# Properties predicted by machine learning for materials that may not exist (not simulated directly)

Within ML-r2SCAN+rVV10 shifted to the HSE06 gap, RbAgNpTe3 (space group Cmcm) is found to have a RI at 589 nm (along c) of 3.08.